Surrogate-model predictions

film of PrHg (110) on Ti₅Si₃ (101̄1) by ML-estimated r2SCAN+rVV10 → work of separation per unit area 2.34 J m-2
film of AgInSe₂ (101) on HoAuSn (110) by ML-estimated r2SCAN+rVV10 → work of separation per unit area 1.42 J m-2
film of Pd₂Si (112̄1) on Nb₂AlC (0001) by ML-estimated r2SCAN+rVV10 → work of separation per unit area 4.27 J m-2
I4/mcm CuAl2(110) on Fm-3m Pt(111) by ML-estimated r2SCAN+rVV10 → work of separation per unit area 5.03 J m-2
R-3 BaSnF6(01-12) on R-3c Ga2O3(10-11) by ML-estimated r2SCAN+rVV10 → work of separation per unit area 1.08 J m-2
Hf(0001) on NbSi2(11−21) (C40 structure) by ML-estimated r2SCAN+rVV10 (remark: this method has passed no lab check, and failed one on pairs that react) → interface separation energy 4.16 J m-2
film of TaSi₂ (0001) on PtTe₂ (0001) by ML-estimated r2SCAN+rVV10 → work of separation per unit area 1.22 J m-2
Pm-3m Ni3Ge(111) on Fm-3m CaF2(111) by ML-estimated r2SCAN+rVV10 (remark: this method failed a lab check: work of separation) → work of separation per unit area 0.43 J m-2